Task: estimate the ML-r2SCAN+rVV10 result for yttrium fluoride (010) (β-YF3 type) covered by antimony(0001) (remark: this method failed a lab check).
Answer: work of interfacial separation per unit area 0.21 J/m²